README: all listed values are machine-learned estimates of what the stated method would give and should not be cited as calculations or measurements. Some random noise has been added.

The table lists the ML-estimated r2SCAN separation energy per unit area (after relaxation, impurity kept on the side that minimizes the energy) for the interface between Tl(0001) and KBr(001) (rock salt structure) containing 5.5 B atoms per square nanometre (remark: not checked against measurements) as 0.05 J/m2.
The value we adopt for the ML-estimated r2SCAN segregation energy (negative when the best interface site is more stable than a site inside the semiconductor) of the CoSi (FeSi type)/Si(110) heterointerface hosting Mg occupying one Si site (remark: an idealized interface) is -2.8 eV.
For O at an interstitial site where PtGe2 meets Si(001) (remark: an idealized interface), the minimum segregation energy (interface minus semiconductor interior, at the most favourable site) at the ML-estimated r2SCAN level of theory is about -0.9 eV.
What does ML-estimated HSE06 give for the total complex binding energy (summed formation energies of the neutral constituents minus that of the neutral cluster) of a cluster of two Ge and two Zn substituted next to a vacancy in Si (Fd-3m)? 4.6 eV.
For the relaxed interfacial work of separation for Al-ended AlB2(0001) (aluminium diboride structure) covered first with Mn impurities at 1.1e15 cm⁻² and then with Tl(0001) (remark: this method has passed no lab check, and failed one on pairs that react), the ML-estimated r2SCAN+rVV10 value is 2.08 J/m2.
In ML-estimated r2SCAN, the best-site segregation energy (interface minus semiconductor interior) associated with a single Pt interstitial at an interface site in the amorphous ScTaO4/Si(001) stack (remark: an idealized interface; a learned potential made the glass) is -0.7 eV.
Next is the 1NN complex of an added Mn atom on top of the layer with Se occupying one S site in monolayer WS2, where ML-estimated HSE06 puts the binding energy (separated minus paired, all defects neutral) at 0.74 eV.
Turning to a complex of Bi substituting for O and Fe substituting for Zn at nearest-neighbour separation in ZnO (P63mc), the ML-estimated HSE06 neutral complex binding energy amounts to 2.4 eV.
For the Na-on-Si substitution with a single Sb atom replacing Ge as its nearest neighbour in SiGe, ordered as zinc blende (the real alloy is random), ML-estimated HSE06 gives the pair binding energy (energy of the isolated neutral defects minus that of the neutral pair) as 1.94 eV.
Applied to the first-neighbour pair formed by one Cr atom in an interstitial position and one Ru atom in place of a host Ge atom in SiGe, ordered as zinc blende (the real alloy is random), ML-estimated HSE06 gives the defect-pair binding energy (all species neutral, positive for attraction) as 1.70 eV.
